| formula | symmetry | case | method | remark | mid-gap defect formation energy in the most favourable chemical-potential limit [eV] |
|---|---|---|---|---|---|
| Cd$_{4}$SeS$_{3}$ | #31 | H$_{\mathrm{i}}$ center | an ML model of the study of a defect (r2SCAN, against HSE06's band edges) | further charges may be stable | 1.2 |
| Y3Ga5O12 | Ia-3d | interstitial B | an ML model of the study of a defect (r2SCAN, against HSE06's band edges) | further charges may be stable | 1.4 |